Machine-learning estimates, not calculations

| Crystal | Symmetry | System | Functional | Result |
|---|---|---|---|---|
| ZrSiO4 | - | Be_i carrying total charge +2, zircon-type | ML-predicted r2SCAN | migration barrier 0.37 eV |
| zinc-blende CdTe | - | interstitial N atoms carrying total charge -1 | surrogate r2SCAN | migration barrier 0.9 eV |
| InP | F-43m | diffusing Ba interstitials [+2], zinc-blende | ML-HSE06 | long-range migration barrier 1.33 eV |
| AlAs | F-43m | Ge migration by the interstitial mechanism, zinc-blende, charge 0 | ML-estimated r2SCAN | migration barrier 0.94 eV |
| TiN | Fm-3m | vacancy-mediated Sn diffusion, rock-salt, on N's site, paired with a vacancy of N | surrogate r2SCAN | hopping barrier for long-range diffusion 3.93 eV |
| ZrO2 | P21/c | vacancy-mediated Lu diffusion, monoclinic, on Zr's site, paired with a vacancy of Zr, charge -5 | estimated HSE06 | long-range migration barrier 2.66 eV |
| AlN | - | +4 state of S_N + V_N complex, wurtzite | ML-HSE06 | hopping barrier for long-range diffusion 2.87 eV |
| GeO2 | P3121 | migration of interstitial P, α-quartz, charge +1 | ML-predicted r2SCAN | diffusion barrier 1.36 eV |
| YF3 | Pnma | Au on interstitial sites carrying total charge +3, orthorhombic | ML-predicted r2SCAN | migration barrier 1.99 eV |
| HfSiO4 | I41/amd | interstitial As [+5], zircon-type | estimated r2SCAN | energy barrier for diffusion (excluding formation) 1.47 eV |
| WS2 | P63/mmc | Br(i) carrying total charge +1, bulk 2H | ML-r2SCAN | migration barrier 0.67 eV |
| zinc-blende BAs | - | vacancy-assisted C on B sites (with V_B) carrying total charge +2 | ML-HSE06 | diffusion barrier 3.84 eV |
| Si3N4 | - | C on interstitial sites, q = -2, β-phase | ML-predicted r2SCAN | migration energy 1.05 eV |
| Sc2O3 | Ia-3 | Se interstitial in the +6 charge state, bixbyite | estimated HSE06 | migration enthalpy 2.73 eV |
| LaAlO3 | R-3c | Ta_i in the 0 charge state, rhombohedral | ML-estimated r2SCAN | activation energy for migration 1.57 eV |
| 3C-SiC | - | As_int carrying total charge +3 | surrogate r2SCAN | diffusion barrier 3.41 eV |
| Si2N2O | Cmc21 | Te_N–V_N pair carrying total charge 0, orthorhombic | ML-predicted HSE06 | migration barrier 4.85 eV |
| TiO2 | - | Mn_i carrying total charge +2, rutile | ML-r2SCAN | migration enthalpy 1.14 eV |
| GaP | - | N on interstitial sites in the 0 charge state, zinc-blende | ML-predicted r2SCAN | migration energy 1.37 eV |
| fcc Rh | - | La_Rh-V_Rh pair | ML-estimated r2SCAN | migration barrier 2.26 eV |
| GaSb | F-43m | interstitial W atom carrying total charge +2, zinc-blende | ML-r2SCAN | migration barrier 1.03 eV |
| HfO2 | - | N_int^+3, monoclinic | ML-predicted HSE06 | rate-limiting migration barrier 1.92 eV |
| InGaZnO4 | P2/m | tungsten migration by the interstitial mechanism, ordered crystalline, charge +2 | ML-predicted r2SCAN | long-range migration barrier 1.14 eV |
| tetragonal SnO | P4/nmm | interstitial vanadium diffusion, net charge 0 | surrogate HSE06 | migration barrier 0.93 eV |